ordered HgGe₀.₅Si₀.₅P₂ [I4̄2m, no. 121], (102) surface plane
functional: an ML model of the study of adsorption in HSE06 (starting from r2SCAN+rVV10's structures)
adsorption energy of CO by HSE06: -0.5 eV

RuGa [Pm3̄m, no. 221], (100) surface plane
functional: ML-DFT-r2SCAN
adsorption energy of F by r2SCAN: -0.8 eV

Cu2Cd [P63/mmc], (10-10) surface
functional: ML-BEEF-vdW, on RPBE's structures
adsorption energy of O by BEEF-vdW: 0.7 eV

Tl₂La₅ [C2/m, no. 12], (110) surface plane
functional: ML-RPBE
adsorption energy of H by RPBE: -0.7 eV

ZnSn(BO₃)₂ [R3̄, no. 148], (101̄4) surface plane
functional: an ML model of the study of adsorption in HSE06+D4 (starting from r2SCAN's structures)
adsorption energy of CO by HSE06+D4: -0.5 eV

CdGeP₂ [I4̄2d, no. 122], (110) surface plane
functional: an ML model of the study of adsorption in HSE06 (starting from r2SCAN+rVV10's structures)
adsorption energy of H by HSE06: -0.2 eV

AcMgIn [C2/m, no. 12], (100) surface plane
functional: ML-RPBE
adsorption energy of H by RPBE: -0.3 eV

Sc₃TaO₇ [C222₁, no. 20], (010) surface plane
functional: an ML model of the study of adsorption in HSE06+D4 (starting from r2SCAN's structures)
adsorption energy of H by HSE06+D4: 0.6 eV

AuSb3 [R-3m], (0001) surface
functional: ML-DFT-r2SCAN
adsorption energy of H2O by r2SCAN: -0.2 eV

Sc2Pd [I4/mmm], (001) surface
functional: ML-RPBE
adsorption energy of C by RPBE: 0.3 eV

HfTi₂N [Cmmm, no. 65], (110) surface plane
functional: ML-DFT-r2SCAN
adsorption energy of S by r2SCAN: -3.9 eV

MoSi₂ [Fm3̄m, no. 225], (111) surface plane
functional: ML-BEEF-vdW, on RPBE's structures
adsorption energy of CO by BEEF-vdW: -1.2 eV